Learned estimates of DFT results for possibly hypothetical materials (not first-principles results)

compound  symmetry  method  resistivity times mean free path along best axis [×10⁻¹⁶ Ω m²]
Mg6Ga2In  P-1  ML-r²SCAN  11.7
intermetallic Pd₄Ga₅  Immm, No. 71  ML-r²SCAN  12.1